{"formula": "Ac6 Al2 Si1 Te6 Tl3", "sg": "Pmmm, no. 47", "xc": "ML-DFT-r2SCAN", "incompressibility [GPa]": 46.1}
{"formula": "Ni2 Pd1 Pt6", "sg": "C2/m, no. 12", "xc": "ML-DFT-r2SCAN", "predicted energy gap [eV]": 0.00}
{"formula": "Ir1 Ni2", "sg": "Cmcm, no. 63", "xc": "ML-r2SCAN, quasi-harmonic to first order", "average linear CTE at room temperature (r2SCAN) [ppm/K]": 9.7}
{"formula": "Al2 Cd2 Mn3", "sg": "Imma, no. 74", "xc": "ML-r2SCAN+rVV10", "incompressibility [GPa]": 79}
{"formula": "NiCO3·5H2O", "sg": "P1, no. 1", "xc": "ML-DFT-r2SCAN", "ε_inf": 2.47}
{"formula": "amorphous Hf48Ga38Y14 oxynitride with 6% N", "xc": "ML-r2SCAN+rVV10", "remark": "a learned potential made the glass", "density (d) [g/cm3]": 7.47}
{"formula": "Au1 Pt4 Sn1", "sg": "P2/m, no. 10", "xc": "ML-r2SCAN+rVV10", "formation energy from the elements [eV/atom]": -0.19}
{"formula": "Co8 La3 Mg1", "sg": "R3m, no. 160", "case": "neutral La vacancy, La-rich conditions", "xc": "ML-DFT-r2SCAN", "ΔEf [eV]": 0.78}